# A fitted model's guesses

Compound & Symmetry & Case & Method & Remark & Result \\
\hline
a-Al$_2$Hf$_2$O$_7$/1L WS$_2$ heterojunction & - & - & ML-r2SCAN with hybrid band edges & a learned potential made the glass; this method failed a lab check & electron barrier 1.97 eV \\
Co–Ni–B glass (85 at.% Co, 9 at.% Ni and 6 at.% B) & - & - & ML-r2SCAN & a learned potential made the glass; the modulus is about 15% above a fully relaxed glass's & Young's modulus 154 GPa \\
AsBe$_2$Li$_2$P(100) slab & No. 129 & - & ML-r2SCAN & - & ionization energy 4.25 eV \\
Cs$_2$Ni$_3$Te$_4$ & No. 69 & - & ML-HSE06 & - & electronic permittivity 7.08 \\
N$_{20}$Ti$_{19}$(1-11) slab & No. 2 & - & ML-RPBE & - & adsorption energy of S by RPBE -0.89 eV \\
Al$_3$Nb$_2$Nd & No. 55 & neutral aluminum vacancy, Al-rich conditions & ML-r2SCAN & - & formation energy 2.73 eV \\
K2Zn3(SeO3)4 & C2/c & - & ML-r2SCAN & - & predicted band gap 4.46 eV \\
P41212 SiO2(001) on R-3 CaSnO3(01-12) & - & - & ML-r2SCAN+rVV10 with HSE06 band edges & - & valence offset (film less substrate) -0.93 eV \\
Al$_2$Au$_2$CTa$_2$ & No. 164 & - & ML-r2SCAN & - & bulk modulus 172 GPa \\
Be$_2$Cl$_6$Te$_7$ & No. 58 & sulfur replacing chlorine & ML-HSE06 & further charges may be stable & transition level above valence band (+1/0) 0.37 eV \\
Cr$_5$CuSe$_8$(100) slab & No. 216 & - & ML-r2SCAN & - & work function 5.42 eV \\
Al$_6$In$_3$N$_{12}$Sc$_2$Y & No. 9 & - & ML-r2SCAN & - & mean electron effective mass 0.34 m_e \\